At the ML-DFT-r2SCAN level, the Mn_Sn + Sn_Mn antisite pair in Mn<sub>3</sub>SnO (Pm-3m, No. 221) (charge: 0) shows an energy to exchange two nearby atoms of 2.41 eV. At the ML-DFT-PBEsol level, WMo3N6 (P-62m) shows a shear modulus of 188 GPa. According to ML-DFT-r2SCAN, GaLiK2SiP3 (I-42m) has a hole mass of 1.14 m_e. At the ML-DFT-r2SCAN level, Ca<sub>2</sub>V<sub>3</sub>Co (P6<sub>3</sub>/mmc, No. 194) shows a bulk modulus of 58 GPa. According to ML-DFT-r2SCAN, V<sub>12</sub>Mo<sub>3</sub>Ge<sub>14</sub> (P6<sub>3</sub>/mcm, No. 193) has a shear modulus of 103 GPa. According to ML-DFT-r2SCAN, AgCuAl (P-6m2, No. 187) has an estimated band gap of 0.00 eV. At the ML-DFT-r2SCAN level, crystalline Ti3Os on amorphous Al2O3 (remark: a learned potential made the glass; this method failed a lab check) shows an effective work function of 3.93 eV. According to ML-DFT-r2SCAN, c-BN(001) contacted by NbB has an interface energy of 4.47 J/m². According to ML-DFT-r2SCAN, V<sub>4</sub>CZn<sub>2</sub>N (P-3m1, No. 164) has a formation energy of -0.60 eV/atom. At the ML-r2SCAN+rVV10 with HSE06 band edges level, Pd(111) in contact with Hf-ended SrHfO<sub>3</sub>(010) shows an electron barrier of 3.21 eV. According to ML-DFT-r2SCAN, Ni2Si on Ga2AsSb(110) has an interface energy of 1.19 J/m². At the ML-DFT-r2SCAN level, Zr<sub>2</sub>Ta<sub>3</sub>Fe (R-3m, No. 166) shows a plasma frequency of 3.30 eV. According to ML-r2SCAN with HSE06 band edges, Cu on the La site (Cu<sub>La</sub>) in LaGaO<sub>3</sub> (R-3c, No. 167) (at the chemical potential limit most favorable to the defect) (remark: further charges may be stable) has a formation energy with Fermi level in mid gap of 1.42 eV. At the ML-DFT-r2SCAN level, a neutral vacant N site (Va<sub>N</sub>) in AlMo<sub>4</sub>N<sub>5</sub> (Cm, No. 8) (μ_N at the N-rich limit) shows a formation energy of 1.42 eV. At the ML-r2SCAN+rVV10 level, Bi3H45C19 (P-62c) shows an electron effective mass of 1.37 m_e. According to ML-DFT-r2SCAN, MgGa<sub>2</sub>C<sub>2</sub> (P-3m1, No. 164) has an electronic permittivity of 8.6. According to an ML model of a dielectric-dependent hybrid + SOC, the LaAl<sub>0.5</sub>Lu<sub>0.5</sub>O<sub>3</sub>–SrSnO<sub>3</sub> heterointerface on a (001) SrHfO<sub>3</sub> substrate (remark: this method failed a lab check) has an electron barrier from the first layer into the second of -3.18 eV. At the ML-DFT-r2SCAN level, Zn<sub>2</sub>Ga<sub>3</sub>Cu<sub>3</sub>Ge<sub>2</sub>O<sub>10</sub> (P-1, No. 2) (T = 300 K) shows an isotopically pure lattice thermal conductivity of 7.6 W/(m K). According to ML-r2SCAN+rVV10, Pm-3n W(100) on P-3m1 Sb2Te(0001) (remark: this method failed a lab check) has a work of separation of 2.49 J/m². At the ML-r2SCAN+rVV10 level, K<sub>2</sub>PdCl<sub>4</sub>(111) on ferroelectric orthorhombic HfO<sub>2</sub>(100) (remark: this method failed a lab check) shows a work of separation of 0.51 J/m². At the ML model of a dielectric-dependent hybrid + SOC level, the Ba<sub>0.5</sub>Sr<sub>0.5</sub>TiO<sub>3</sub>–K<sub>0.5</sub>Na<sub>0.5</sub>TaO<sub>3</sub> heterointerface on a (001) CaTiO<sub>3</sub> substrate (remark: this method failed a lab check) shows an electron barrier from the first layer into the second of 0.16 eV. At the ML-DFT-r2SCAN level, arsenic dissolved at low concentration in Al shows a heat of solution from its element of 0.78 eV. According to ML-r2SCAN+rVV10, ThNiSn(110) on Nb<sub>2</sub>B<sub>3</sub>(010), coincidence cell 3 (remark: this method failed a lab check) has a work of separation of 3.26 J/m². At the ML-DFT-HSE06 level, N on the O site (N<sub>O</sub>) in Bi<sub>2</sub>MgPdO<sub>6</sub> (P2<sub>1</sub>/c, No. 14) (remark: further charges may be stable) shows a transition level above valence band (0/-1) of 1.18 eV. At the ML-r2SCAN+rVV10 level, amorphous Zn78Te17Se5 oxide (remark: a learned potential made the glass) shows a density of 5.53 g/cm³. According to ML-DFT-r2SCAN, Ta2OsC (P63/mmc) has an estimated band gap of 0.00 eV. At the ML-DFT-r2SCAN level, MnNi<sub>4</sub>Rh<sub>4</sub> (I4/mmm, No. 139) shows a formation energy of -0.05 eV/atom. At the ML-r2SCAN with HSE06 band edges level, N on the S site (N<sub>S</sub>) in Al<sub>5</sub>As<sub>3</sub>S<sub>3</sub> (Pmm2, No. 25) (remark: further charges may be stable) shows a transition level above valence band (0/-1) of 0.47 eV. At the ML-DFT-r2SCAN level, Zr<sub>3</sub>IrPd<sub>2</sub>Cu<sub>3</sub> (P-62m, No. 189) shows a bulk modulus of 164 GPa. At the ML-DFT-r2SCAN level, ordered Cs<sub>1.5</sub>Rb<sub>0.5</sub>TiO<sub>3</sub> (P-1, No. 2) shows an electronic permittivity of 3.08. According to ML-DFT-r2SCAN, ZnH<sub>12</sub>C<sub>14</sub>SI<sub>3</sub>N<sub>5</sub> (P1, No. 1) has a static dielectric constant of 4.66. According to ML-DFT-r2SCAN, a (110)-oriented surface of CrRh<sub>3</sub> (I4/mmm, No. 139) has a surface energy of 2.57 J/m2.